Please note that all values here are machine-learned estimates of the indicated method's results, not actual calculations or measurements. Some random noise has been added.

The work of adhesion (energy per area to part the interface into relaxed surfaces, leaving the impurity where the energy is lower) that estimated r2SCAN assigns to Sn(100)/δ-MoN-type MoN(0001) with 0.42 ML of C between film and substrate (remark: not checked against measurements) is 1.3 J/m².
With exchange and correlation described by estimated r2SCAN+rVV10, the interfacial work of separation for the Ir(001)/anti-CdI2-type Nb2C(01-11) interface with 9.6 C atoms per square nanometre (remark: this method has passed no lab check, and failed one on pairs that react) is about 4.7 J/m².
For reference, the estimated r2SCAN+rVV10 relaxed work of separation (cost per unit area of detaching the film, with the impurity on the more favourable face) for an overlayer of Pd(001) on tugarinovite-type MoO2(100) with a sheet density of 8.5e14 Al atoms per cm² at the buried interface (remark: this method has passed no lab check, and failed one on pairs that react) is 2.3 J/m2.
The predicted interfacial work of separation (both surfaces relaxed, impurity retained by the one that binds it more strongly) for W(110) on B-ended Mo2B(001) (CuAl2 structure) with 4.9e14 atoms/cm² of Zr between them (remark: not checked against measurements), using estimated r2SCAN, is about 2.34 J/m².
Estimated r2SCAN+rVV10 interfacial work of separation for the In(101)/aluminium diboride-type MgB2(10-11) stack with 8.9e14 atoms/cm² of N between the layers (remark: this method has passed no lab check, and failed one on pairs that react): about 0.3 J/m².
The estimated r2SCAN prediction for the separation energy per unit area (after relaxation, impurity kept on the side that minimizes the energy) of the Sn(100)/rock salt-type HfN(001) interface after the addition of 9.8 atoms of H per square nanometre (remark: not checked against measurements) is 0.67 J/m2.
